Neural-network predictions for known or invented materials (not calculations).

Q: What does ML-r²SCAN+rVV10 give for La2GaSb3 (P-4m2)?
A: The shear modulus is 31.1 GPa.

Q: What does ML-r²SCAN give for a solid solution of strontium in titanium at a temperature of 500 K?
A: The ΔG_seg (bulk → GB) is -0.50 eV.

Task: estimate the ML-r²SCAN result for Pd in contact with amorphous HfSiO4 (remark: a learned potential made the glass).
Answer: ideal work of separation with unrelaxed surfaces 0.70 J/m^2

Task: estimate the ML-r²SCAN with HSE06 band edges result for Ca on Ba's site in Ba2CaH14C13SeO8 (C2/c) (in the growth that favours it most) (remark: further charges may be stable).
Answer: defect formation energy E^f for a mid-gap Fermi level 0.60 eV